* Mn5Fe8Ni12Pd2Rh3 in P222, No. 16: ML-r²SCAN reflectivity (633 nm) 60.2 %
* Cr3RuC2Sb2 in P3m1, No. 156: ML-r²SCAN reflectivity (633 nm) 55.5 %
* Ni3ZrS4 in P-43m, No. 215: ML-r²SCAN reflectivity (633 nm) 23.9 %
* YHfN2 in R-3m: ML-r²SCAN reflectivity (633 nm) 88.5 %
* BaCa4Pd2 in Fmm2: ML-r²SCAN reflectivity (633 nm) 64.4 %
* TiMn6Ag2PdRu6 in Pmm2, No. 25: ML-r²SCAN reflectivity (633 nm) 59.5 %
* La2RhCuV2O2 in P-6m2, No. 187: ML-r²SCAN reflectivity (633 nm) 50.6 %
* ScC2 in I4/mmm, No. 139: ML-r²SCAN reflectivity (633 nm) 82.1 %